crystal & symmetry & case & theory & result \\
\hline
Cu14MoO23 & R-3c & (01-12) surface & ML-RPBE & adsorption energy of OH by RPBE 1.23 eV \\
(100) Co1 Si1 Y6 surface & Pm$\bar{3}$ & - & ML-RPBE & adsorption energy of CO by RPBE -2.78 eV \\